Provenance: each value below was estimated by a machine-learned model emulating the named method, and none was calculated or measured. Some random noise has been added.

If you need the association energy (> 0 is attractive) for neutral pair from neutral constituents for the Al interstitial neighboring the Na interstitial in CuAu-I ordered In<sub>0.5</sub>Ga<sub>0.5</sub>As (modeled as an ordered alloy), surrogate DFT-HSE06 gives about 0.9 eV.
Turning to bismuth at the tin position next to selenium at the oxygen position (Bi_Sn–Se_O) in rutile tin dioxide (P4_2/mnm, tetragonal), the surrogate DFT-HSE06 binding energy (positive if they attract) (between neutral defects) amounts to -0.08 eV.
Entry for a W–H defect pair (W_Ga–H_P) in 3C-gallium(III) phosphide: surrogate DFT-HSE06 complex binding energy (neutral defects, positive = bound) = about 0.7 eV.
Next is a Be substitutional on Hf neighboring Ag at an interstitial site in ferroelectric orthorhombic hafnium oxide, where surrogate DFT-HSE06 puts the binding energy (positive if they attract) (between neutral defects) at 6.8 eV.
The association energy for neutral defects (energy cost of separating the pair) obtained with surrogate DFT-HSE06 for C on Be's site next to In on Be's site in wurtzite BeO (P63mc) is about -0.2 eV.
Surrogate DFT-HSE06 predicts the complex binding energy (sum of the two neutral formation energies minus that of the neutral pair) for one Zn atom adsorbed on the sheet and As substituting for S in adjacent positions in the ML WS₂ lattice to be 2.5 eV.
[surrogate DFT-HSE06] The complex binding energy (> 0 is attractive) for neutral defects for vanadium at an interstitial site adjacent to gallium replacing aluminum in wurtzite AlN is 1.2 eV.
The binding energy of the complex for neutral pair from neutral constituents (positive = bound) that surrogate DFT-HSE06 assigns to interstitial Ag next to interstitial C in wurtzite BeO (P63mc) is 4.8 eV.
The surrogate DFT-HSE06 result for the binding energy (positive if they attract) (between neutral defects) of Hf_i–Te_O in rutile titania (P42/mnm) is about -1.20 eV.
The surrogate DFT-HSE06 number for the binding energy (positive if they attract) (between neutral defects) of the C_Ge-V_O complex in α-quartz GeO2 is about 0.4 eV.
